# Estimates from a network trained on simulations for real and hypothetical materials

Compound	Symmetry	System	Method	Migration barrier [eV]
trigonal Na4Ti5Co6B20	P-3m1	vacancy-mediated boron self-diffusion, path: the easiest	ML-r2SCAN on a learned potential's paths	1.67
Hf2MnFe6Ni3S16	Fd-3m	S migration by the vacancy mechanism, path: the easiest	ML-r2SCAN on a learned potential's paths	1.15
hexagonal ScGa5	P6/mmm	vacancy-mediated gallium self-diffusion, path: the easiest	ML-r2SCAN on a learned potential's paths	0.24
monoclinic Hf5Zn2In2WN12	P21/c	vacancy-mediated hafnium self-diffusion, ion charge: 2, path: the easiest	ML-HSE06 on a learned potential's paths	2.54
Na2PbS2	P-3m1	Pb migration by the interstitial mechanism, charge: 1, path: the easiest	ML-HSE06 on a learned potential's paths	0.56
cubic Al2Si	Fm-3m	vacancy-mediated aluminum self-diffusion, path: the easiest	ML-r2SCAN on a learned potential's paths	0.58
tetragonal OsAl3	I4/mmm	aluminum diffusing interstitially, path: the easiest	ML-r2SCAN on a learned potential's paths	0.57
cubic nickel(II) telluride (NiTe)	F-43m	vacancy-mediated tellurium self-diffusion, ion charge: -2, path: the easiest	ML-r2SCAN+rVV10 on a learned potential's paths	1.16
hexagonal MgRh6Ge6	P6/mmm	vacancy-mediated rhodium self-diffusion, path: the easiest	ML-r2SCAN on a learned potential's paths	1.77
orthorhombic SrYCuTe3	Cmcm	copper diffusing interstitially, ion charge: 1, path: the easiest	ML-HSE06 on a learned potential's paths	0.62
rhombohedral CaZnOSe	R3m	vacancy-mediated oxygen self-diffusion, ion charge: -2, path: the easiest	ML-HSE06 on a learned potential's paths	1.00
cubic Na4SiTe4	P-43m	tellurium diffusing interstitially, path: the easiest	ML-r2SCAN+rVV10 on a learned potential's paths	0.41
monoclinic Zr19Si14Ge2C	Cm	vacancy-mediated silicon self-diffusion, path: the easiest	ML-r2SCAN on a learned potential's paths	1.38
orthorhombic YRhCu	Cmcm	rhodium diffusing interstitially, path: the easiest	ML-r2SCAN on a learned potential's paths	0.66
monoclinic MgCuAsO4F	C2/c	vacancy-mediated fluorine self-diffusion, ion charge: -1, path: the easiest	ML-HSE06 on a learned potential's paths	1.03
monoclinic GaH18C7N5	C2/c	vacancy-mediated gallium self-diffusion, ion charge: 3, path: the easiest	ML-HSE06 on a learned potential's paths	1.44